Surrogate-model predictions

ML-estimated r2SCAN+rVV10 predicts that I4/mcm CoSn2(110) on I4/mmm MoSi2(110) has an ideal work of separation (W_sep) of 2.17 J/m^2.

ML-estimated r2SCAN+rVV10 predicts that RuAl2(001) (Fddd) on top of InS(100) (Pnnm) has an ideal work of separation (W_sep) of 1.12 J/m^2.

ML-estimated r2SCAN+rVV10 predicts that TiSi2(001) (Cmcm) on top of CdSiAs2(110) (I-42d) (remark: this method failed a lab check: work of separation) has an ideal work of separation (W_sep) of 1.31 J/m^2.

ML-estimated r2SCAN+rVV10 predicts that AgGaTe2(110) (I-42d) on top of LiNbO3(11-20) (R3c) has an ideal work of separation (W_sep) of 0.45 J/m^2.

ML-estimated r2SCAN+rVV10 gives Cu(100) (Fm-3m) on top of Cu2CdSiTe4(001) (I-42m) (remark: this method failed a lab check: work of separation) an ideal work of separation (W_sep) of 1.28 J/m^2.

ML-estimated r2SCAN+rVV10 gives Cr5B3(001) (I4/mcm) on top of PdCu3(100) (Pm-3m) an ideal work of separation (W_sep) of 4.8 J/m^2.

ML-estimated r2SCAN+rVV10 predicts that Nb3B2(100) (P4/mbm) on top of Te2SO7(010) (Pmn2_1) (remark: this method failed a lab check: work of separation) has an ideal work of separation (W_sep) of 1.53 J/m^2.

ML-estimated r2SCAN+rVV10 gives MgSe2(100) (Pa-3) on top of Ca4P2O(001) (I4/mmm) an ideal work of separation (W_sep) of 1.67 J/m^2.